4H-SiC channel with an a-DyInO₃ dielectric by ML-r2SCAN with hybrid band edges (remark: a learned potential made the glass; this method failed a lab check; 4f levels left out) → CBO (DyInO₃ relative to 4H-SiC) -1.4 eV